Ag₂FeGeS₂O₂ [No. 2] by ML-r2SCAN and HSE06 → high-frequency dielectric constant 5.34
MgRbBO₃ [No. 198] by ML-r²SCAN → high-frequency dielectric constant 2.46
WInN₃ [No. 4] by ML-r²SCAN → electronic part of the relative permittivity at the r²SCAN level 6.13
ScN₃Se₆ [No. 5] by ML-HSE06 → high-frequency dielectric constant 6.42
CrCsP₂S₇ [No. 5] by ML-HSE06 → high-frequency dielectric constant 4.43
Ag2PdI4 [Cmce] by ML-r²SCAN → high-frequency dielectric constant 6.62
AgTeO₄ [No. 88] by ML-HSE06 → high-frequency dielectric constant 5.57
NbTaCu₆S₈ [No. 115] by ML-HSE06 → high-frequency dielectric constant 5.39
GaCa₂SbO₆ [No. 14] by ML-r²SCAN → high-frequency dielectric constant 3.90
Ag₃Cs₉As₂I₆ [No. 166] by ML-r²SCAN → electronic part of the relative permittivity at the r²SCAN level 3.60
MoNiMgO₄ [No. 74] by ML-HSE06 → high-frequency dielectric constant 4.62
Be3Fe2GeO9 [P63mc] by ML-HSE06 → high-frequency dielectric constant 5.69